Surrogate-model predictions

formula & functional & remark & work per unit area to separate the interface into two free surfaces [J/m2] \\
\hline
film of Ta$_{5}$B$_{6}$ (010) (Cmmm) on YbIn (110) (Pm$\bar{3}$m) & ML-estimated r2SCAN+rVV10 & - & 3.05 \\
P63/mmc Cd(10-10) on Pnma Ir3Si4(100) & ML-estimated r2SCAN+rVV10 & - & 1.95 \\
film of BaPd (010) (Cmcm) on RuIn$_{3}$ (001) (P4$_{2}$/mnm) & ML-estimated r2SCAN+rVV10 & this method failed a lab check: work of separation & 1.37 \\
film of Cu$_{3}$Au (100) (Pm$\bar{3}$m) on Cs$_{2}$SnCl$_{6}$ (111) (Fm$\bar{3}$m) & ML-estimated r2SCAN+rVV10 & this method failed a lab check: work of separation & 1.06 \\
Fm-3m BaSe(100) on F-43m AgI(110) & ML-estimated r2SCAN+rVV10 & - & 0.4 \\
film of Pd$_{2}$Ge (10$\bar{1}$0) (P$\bar{6}$2m) on GeS (100) (Pnma) & ML-estimated r2SCAN+rVV10 & this method failed a lab check: work of separation & 1.12 \\
film of TiRu (100) (Pm$\bar{3}$m) on AgI (110) (F$\bar{4}$3m) & ML-estimated r2SCAN+rVV10 & this method failed a lab check: work of separation & 1.7 \\
Pm-3m NbRh3(100) on Cmcm TiSi2(010) & ML-estimated r2SCAN+rVV10 & - & 4.82 \\